# Predictions of a model fitted to DFT for materials that may not exist (not first-principles results)

ML-r2SCAN+rVV10 with HSE06 band edges run on Fe (100)/1L HfS2 contact (remark: this method failed a lab check) finished: n-type SBH = 0.37 eV
ML-r2SCAN+rVV10 with HSE06 band edges run on RuAl(110) on WO3(−101) (monoclinic tungsten trioxide structure) finished: n-type SBH = -0.04 eV
ML-RPBE run on orthorhombic Ni2Y3Ge3 (Cmcm), (010) slab finished: ΔE_N (RPBE) = -0.37 eV
ML-r2SCAN+rVV10 with HSE06 band edges run on film of RuAl (110) on BaO-terminated BaZrO3 (001) (cubic perovskite type) finished: n-type SBH = 1.66 eV
ML-r2SCAN+rVV10 run on monoclinic Nb2O5 (001)/rhombohedral NaLuS2 (10-11) (remark: this method failed a lab check) finished: work per unit area to separate the interface into two free surfaces = 0.77 J/m2
ML-r2SCAN+rVV10 with HSE06 band edges run on orthorhombic SrCaSi (001) on a hexagonal CdS (0001)A substrate finished: VBM of SrCaSi relative to CdS = 1.95 eV
ML-r2SCAN+rVV10 run on Tm2SnGeTe5S (C2/m), at 300 K finished: lattice thermal conductivity κl in the absence of isotopic disorder = 0.86 W/m-K
ML-r2SCAN+rVV10 run on monoclinic Cr2V3Zr2S9 (Cm) (remark: without LO-TO splitting) finished: maximum zone-center phonon frequency (no LO-TO splitting) = 377 cm-1
ML-HSE06 run on cubic AlP (aluminum phosphide) (F-43m), substitutional silicon impurity at the aluminum site (remark: further charges may be stable) finished: (0/-1) defect level above the top of the valence band = 2.46 eV
ML-r2SCAN+U and HSE06 run on triclinic K2Pb(SeO4)2·2H2O (P-1) finished: static dielectric constant = 10.4
ML-r2SCAN+rVV10 with HSE06 band edges run on tetragonal SnZnCuAgTe4 (I-4), substitutional germanium impurity at the tin site, in the growth environment that most promotes this defect (remark: further charges may be stable) finished: formation energy with the Fermi level at midgap = 0.09 eV
ML-r2SCAN+U+rVV10 run on triclinic CrAlTiHO5 (P-1), at a temperature of 300 K finished: lattice thermal conductivity κl in the absence of isotopic disorder = 17.8 W/m-K
an ML model of an optimally tuned hybrid with spin-orbit coupling run on tetragonal Sr4GeTe2 (I-42d) finished: predicted band gap Eg = 1.61 eV
an ML model of the study of adsorption in HSE06 (starting from r2SCAN's structures) run on orthorhombic Rh4SrLiAs4 (Cmmm), (010) slab finished: HSE06 adsorption energy of H = -0.04 eV
ML-r2SCAN+rVV10 run on glassy HfO2-Ta2O5-Sc2O3-SiO2 (molar ratio 77.6:11.2:6.5:4.7) (remark: a learned potential made the glass) finished: Young's modulus of elasticity = 135 GPa
ML-r²SCAN run on monoclinic SiS2O6 (P2_1/c), at a temperature of 300 K finished: lattice thermal conductivity κl in the absence of isotopic disorder = 12.7 W/m-K
ML-r2SCAN with HSE06's shift run on amorphous Ge46Se51Te3 (remark: a learned potential made the glass; this method failed a lab check) finished: predicted optical band gap Eg from the Tauc plot = 0.99 eV
ML-HSE06 + spin-orbit coupling run on junction between Ge and Si1−xGex (x = 0.4375), strained to Si0.875Ge0.125 (001) (remark: this method failed a lab check) finished: VBM of Ge relative to Si0.5625Ge0.4375 = 0.61 eV
ML-r²SCAN run on Li3Tm2AlS5 (P-3m1) finished: shear modulus G = 35.0 GPa
ML-r²SCAN run on Sm3NiGaS7 (P63) finished: average electron effective mass = 6.1 m₀
ML-r²SCAN run on monoclinic SrSeO3 (strontium selenite) (P2_1/c), (100) slab, from the bulk band edges finished: ionization potential (IP) = 6.03 eV
ML-HSE06 + spin-orbit coupling run on junction between GaAs and Si1−xGex (x = 0.4375), strained to Si0.5Ge0.5 (001) (remark: this method failed a lab check) finished: CBM of Si0.5625Ge0.4375 relative to GaAs = -0.23 eV
ML-r2SCAN+rVV10 run on glassy Te66Ge25Se9 (remark: a learned potential made the glass) finished: Young's modulus of elasticity = 19.5 GPa
ML-r2SCAN with HSE06 band edges run on cubic PtTbSb (F-43m), substitutional nitrogen impurity at the antimony site (remark: further charges may be stable; 4f levels left out) finished: (0/-1) defect level above the top of the valence band = 0.21 eV